At the ML-r²SCAN level, the (11-20) surface of Fe8Ni4SbP3 (P3m1) shows a work function Φ of 4.45 eV.
According to ML-HSE06 + spin-orbit coupling, the GaP/AlSb<sub>0.6875</sub>As<sub>0.3125</sub> heterojunction on a (001) InAs substrate (remark: this method failed a lab check) has a CBO (second layer relative to the first layer) of 0.85 eV.
At the ML-r²SCAN level, the Nb–Ta antisite pair in Nb<sub>3</sub>Ta<sub>6</sub>Sr<sub>3</sub>N<sub>10</sub> (#160) (charge: 0) shows a site-exchange energy for two neighboring atoms of -0.33 eV.
At the ML-r²SCAN+U level, ZnGeF<sub>6</sub> (#163) (calculated at 300 K) shows a lattice thermal conductivity without isotope scattering of 4.9 W/m-K.
At the ML-r²SCAN level, La2Pd3CuAs4 (Imm2) shows a B<sub>0</sub> of 108 GPa.
At the ML-r²SCAN+rVV10 level, a film of TaNi<sub>2</sub>(001) on ZnTe(100) (remark: this method failed a lab check) shows an interfacial work of separation of 2.10 J m⁻².
At the ML-HSE level, SiV<sub>7</sub>O<sub>12</sub> (#1) shows an electronic part of the relative permittivity (ε<sub>el</sub>) of 7.33.
At the ML-r²SCAN, quasi-harmonic to first order level, CsKCl (R3m) shows a direction-averaged linear expansion coefficient α<sub>L</sub>(300 K) computed with the r2SCAN functional of 29.6 ×10⁻⁶ K⁻¹.
At the ML-r²SCAN+rVV10 level, Rh<sub>12</sub>CrSb<sub>10</sub>Se<sub>13</sub> (21-30) (#143) shows a surface energy σ of 1.34 J m⁻².
At the ML-r²SCAN+rVV10 level, amorphous Ta33In28Ti24Ni15 oxide (remark: a learned potential made the glass) shows an E-modulus of 104 GPa.
According to ML-r²SCAN+rVV10, C<sub>9</sub>H<sub>13</sub>ClVO<sub>2</sub>P (#2) has an effective hole mass of 21.3 m₀.
At the ML-GGA-PBEsol level, Ti<sub>2</sub>CaN<sub>3</sub> (010) (#8) shows a work function Φ of 2.78 eV.
At the ML-HSE level, a substitutional Rh impurity at the Zn site (Rh<sub>Zn</sub>) in SrZn<sub>2</sub>As<sub>2</sub>O<sub>8</sub> (#14) (remark: further charges may be stable) shows a (+/0) thermodynamic transition level above the valence band edge of 2.68 eV.
According to ML-r²SCAN, Co<sub>6</sub>Hf<sub>6</sub>Si (#194) has a shear modulus μ of 78 GPa.
At the ML-r²SCAN+rVV10 level, Sn<sub>6</sub>In<sub>9</sub>Zr<sub>20</sub>Mg<sub>5</sub> (130) (#65) shows a surface energy σ of 1.66 J m⁻².
At the ML-r²SCAN level, K<sub>2</sub>PbO<sub>6</sub>H<sub>6</sub> (#148) shows an effective hole mass of 6.7 m₀.
At the ML-r²SCAN level, titanium containing dissolved manganese at 800 kelvin shows a free energy of grain boundary segregation of -0.17 eV.
According to an ML model of a calculation of effective masses (r²SCAN on HSE06's structure, without spin-orbit coupling), C<sub>16</sub>H<sub>13</sub>N<sub>3</sub> (#2) has a mean hole effective mass m<sub>h</sub>* of 7.3 m₀.
According to ML-r²SCAN+D3, non-crystalline Si–As–Te–S (37 at.% Si, 25 at.% As, 24 at.% Te and 14 at.% S) (remark: a learned potential made the glass) has a formation energy E<sub>f</sub> of -0.08 eV atom⁻¹.
According to ML-r²SCAN+rVV10, Bi<sub>2</sub>La<sub>3</sub>Te<sub>3</sub> (#139) has a plasma frequency of 4.02 eV.
At the ML-r²SCAN level, BiCu<sub>3</sub>VPrTeO<sub>9</sub> (#123) (remark: 4f levels left out) shows an estimated bandgap of 0.06 eV.
At the ML-r²SCAN+rVV10 with HSE06 band edges level, a substitutional In impurity at the Ca site (In<sub>Ca</sub>) in CaBa<sub>2</sub>Te<sub>3</sub> (#164) (remark: further charges may be stable) shows a (+/0) thermodynamic transition level above the valence band edge of 0.96 eV.
According to ML-r²SCAN, Cu<sub>2</sub>AgSb<sub>3</sub>Pt<sub>18</sub> (#123) has an estimated bandgap of 0.00 eV.
At the ML-r²SCAN level, a-Mo–Nb–Si (87 at.% Mo, 7 at.% Nb and 6 at.% Si) (remark: a learned potential made the glass) shows a density of 9.50 g/cm³.